Estimates, from a fitted model

Take the ML-estimated linear expansion coefficient of the Dy-Al compound DyAl3 to be 15.8 10⁻⁶/K.
The ML-estimated CTE characteristic of samarium telluride (SmTe6) is 17.9 10⁻⁶/K.